Estimates from a network trained on simulations for possibly hypothetical materials (not simulated directly).

PbSn2Te4 [R-3m] was studied in ML-r2SCAN meta-GGA, where its Drude plasma frequency equals 3.03 eV.